Values estimated by a neural network for materials that may not exist (not simulated directly).

In4GeBi2Te (I-42m, No. 121) by ML-r2SCAN+rVV10 => shear modulus 17.7 GPa
NbSBr (P21/m, No. 11) by ML-r2SCAN+rVV10 => shear modulus 23.2 GPa
Dy2FeSi2 (C2/m, No. 12) by ML-DFT (r2SCAN) => shear modulus 67 GPa
Ti3Mn3SbAsRh (P4, No. 75) by ML-r2SCAN+rVV10 => shear modulus 71 GPa
Rb3Cd4 (I41/amd, No. 141) by ML-r2SCAN+rVV10 => shear modulus 5.9 GPa
SbNOF6 (I213) by ML-r2SCAN+rVV10 => shear modulus 11.3 GPa
Nb5O7 (P4/mmm) by ML-DFT (r2SCAN) => shear modulus 106 GPa
K3Na6Sc5Ga3 (C2) by ML-DFT (r2SCAN) => shear modulus 6.5 GPa
La5Pb2Sb (Pbam) by ML-r2SCAN+rVV10 => shear modulus 26.1 GPa
Ho9CSb5O4 (C2/m, No. 12) by ML-r2SCAN+U => shear modulus 45.4 GPa
NaCr3S5 (C2/m, No. 12) by ML-DFT (r2SCAN) => shear modulus 38.8 GPa
Mo2F5 (Cmcm) by ML-r2SCAN+U => shear modulus 18.6 GPa
ordered CaHg2As4.5P1.5 (C2, No. 5) by ML-DFT (r2SCAN) => shear modulus 15.4 GPa
Sr2Al5P5 (P3m1, No. 156) by ML-DFT (r2SCAN) => shear modulus 46.6 GPa
Ti2Al4Zn10GaIr7 (P1) by ML-DFT (r2SCAN) => shear modulus 68 GPa
SnSi2Se6 (C2/c, No. 15) by ML-r2SCAN+rVV10 => shear modulus 15.6 GPa